Within ML-HSE06 hybrid DFT, the (100) facet of Sr$_3$Mg$_2$Al$_2$Zn$_6$O$_{14}$ (No. 3) (from the bulk band edges) is found to have a valence band maximum below the vacuum level of 6.4 eV.